Neural-network predictions (not calculations):

Task: estimate the ML-r2SCAN result for PdAg2Cu6 in P4/nnc, tetragonal.
Answer: R at λ = 633 nm 71.6 %

Task: estimate the ML-r2SCAN result for MoBe2Mn9Lu2Y2 in Cm, monoclinic.
Answer: R at λ = 633 nm 55.1 %

Q: What does ML-r2SCAN give for GaYLaO2 in I4mm, tetragonal?
A: The R at λ = 633 nm is 44.7 %.

Q: What does ML-r2SCAN+rVV10 give for Bi2Li6TeSe3 in C2/m, monoclinic?
A: The R at λ = 633 nm is 34.8 %.

Task: estimate the ML-r2SCAN result for Ga2Mn3HfC2 in P3m1, trigonal.
Answer: R at λ = 633 nm 53.3 %

Task: estimate the ML-r2SCAN result for Sn2GaAu6 in P-62m, hexagonal.
Answer: R at λ = 633 nm 74.3 %

Q: What does ML-r2SCAN give for CaPt2Sb in R-3m?
A: The R at λ = 633 nm is 58.4 %.

Q: What does ML-r2SCAN give for Al4Au5Ag in Immm, orthorhombic?
A: The R at λ = 633 nm is 69.5 %.

Q: What does ML-r2SCAN give for ReMo2C3 in P-62m, hexagonal?
A: The R at λ = 633 nm is 47.4 %.

Task: estimate the ML-r2SCAN result for W3Re3Si2 in R32, rhombohedral.
Answer: R at λ = 633 nm 54.2 %

Q: What does ML-r2SCAN give for Ga3PtCo2 in Cmmm, orthorhombic?
A: The R at λ = 633 nm is 43.8 %.

Task: estimate the ML-r2SCAN result for Ti6Si15Ni4Mo12Rh in Ibam, orthorhombic.
Answer: R at λ = 633 nm 55.0 %

Q: What does ML-r2SCAN give for Zr3ScC2 in P-3m1, trigonal?
A: The R at λ = 633 nm is 40.0 %.

Q: What does ML-r2SCAN give for Zn3Ir2Zr3 in P-62m, hexagonal?
A: The R at λ = 633 nm is 57.9 %.

Task: estimate the ML-r2SCAN result for Al2ReSc4 in R-3m, rhombohedral.
Answer: R at λ = 633 nm 50.5 %

Task: estimate the ML-r2SCAN result for Ca4Sc3Nb3Ag2Ir in P23.
Answer: R at λ = 633 nm 58.5 %

Q: What does ML-r2SCAN+rVV10 give for BaBiAs in Cmcm?
A: The R at λ = 633 nm is 63.5 %.

Task: estimate the ML-r2SCAN result for Al4Ca3Si6 in P-3m1, trigonal.
Answer: R at λ = 633 nm 40.8 %

Q: What does ML-r2SCAN give for AuLa in Pm-3m, cubic?
A: The R at λ = 633 nm is 60.0 %.

Task: estimate the ML-r2SCAN+rVV10 result for Cu4Ta9Te6Se6 in I4/mmm, tetragonal.
Answer: R at λ = 633 nm 39.4 %

Q: What does ML-r2SCAN give for Pt6IrNi11Ca8 in C2, monoclinic?
A: The R at λ = 633 nm is 58.4 %.

Q: What does ML-r2SCAN give for Au2Pd15Ag2Ga4Hf in Cmmm, orthorhombic?
A: The R at λ = 633 nm is 59.6 %.

Task: estimate the ML-r2SCAN result for Co2Cu2W2GeSi in P-4m2, tetragonal.
Answer: R at λ = 633 nm 53.8 %

Q: What does ML-r2SCAN give for Sn2Fe3PtSr3 in P-62m, hexagonal?
A: The R at λ = 633 nm is 50.4 %.